formula	theory	areal energy density of the interface [J/m²]
SrVO₃/In₂AsP(110)	ML-DFT-r2SCAN	0.0
PdSb/ZnTe(001)	ML-DFT-r2SCAN	0.8
Nb₃Sn/GaP(110)	ML-DFT-r2SCAN	0.4
AuCu/ZnS(001)	ML-DFT-r2SCAN	1.0
MnSi/InAlAs₂(001)	ML-DFT-r2SCAN	2.1
PdSn₃/InP(001)	ML-DFT-r2SCAN	0.6
VIr on InAs(001)	ML-DFT-r2SCAN	1.2
Nb₃Ga/InGaAs₂(001)	ML-DFT-r2SCAN	0.3
Ti₃Au/AlGaN₂(101̄0)	ML-DFT-r2SCAN	-0.2
AuZn/AlSb(110)	ML-DFT-r2SCAN	0.5
NbGa₃/InGaAs₂(110)	ML-DFT-r2SCAN	1.1
ScB₂/F-terminated diamond(110)	ML-DFT-r2SCAN	-3.9
CrB on diamond(111)	ML-DFT-r2SCAN	4.3
Cd/InAlAs₂(001)	ML-DFT-r2SCAN	0.5
Bi/c-BN(110)	ML-DFT-r2SCAN	3.4
Au3Cu on CdZnTe2(110)	ML-DFT-r2SCAN	0.6
HfW₂/Si(111)	ML-DFT-r2SCAN	0.3
Ti₂AlC/3C-SiC(001)	ML-DFT-r2SCAN	0.4
Co₂Si/3C-SiC(001)	ML-DFT-r2SCAN	2.0
BaSi on β-Ga2O3(001)	ML-DFT-r2SCAN	-2.3
HfB2 on ZnO(000-1)	ML-DFT-r2SCAN	-2.7
ScSn₂/AlN(0001̄)	ML-DFT-r2SCAN	1.4
Be₄B/c-BN(001)	ML-DFT-r2SCAN	3.1
PdTe₂/GaSb(001)	ML-DFT-r2SCAN	0.5